ML-r²SCAN+rVV10 with HSE06 band edges predicts that R-3m LaCuO2(01-12) on R-3m Pb2NI(0001) has a valence offset (film less substrate) of -0.25 eV.
ML-r²SCAN+rVV10 with HSE06 band edges gives the cubic NaBr(100)/trigonal HfS2(0001) heterojunction a valence offset (film less substrate) of 0.00 eV.
ML-r²SCAN+rVV10 with HSE06 band edges predicts that R-3m LaCuO2(01-12) on Pnnm CaCl2(010) has a valence offset (film less substrate) of 1.75 eV.
ML-r²SCAN+rVV10 with HSE06 band edges predicts that the rhombohedral KLaS2(0001)/cubic InP(110) heterojunction has a valence offset (film less substrate) of 1.13 eV.